Estimates for ideal, clean interfaces

Cmcm Nb2B3(111) on Pnma SrCaSn(001) was studied in surrogate r2SCAN+rVV10 (remark: this method failed a lab check: work of separation), where its ideal work of separation (W_sep) equals 1.78 J/m^2.
Within surrogate r2SCAN+rVV10, Pt₃Te₄(0001) on GdTaO₄(010) (remark: this method failed a lab check: work of separation) is found to have an ideal work of separation (W_sep) of 0.37 J/m^2.
Fm-3m TbAs(100) on I4/mmm TiAl3(001) was studied in surrogate r2SCAN+rVV10, where its ideal work of separation (W_sep) equals 1.88 J/m^2.
Within surrogate r2SCAN+rVV10, Ba(110)/WB(110) (α-MoB type) (remark: this method has passed no lab check, and failed one on pairs that react) is found to have a separation work of 2 J/m^2.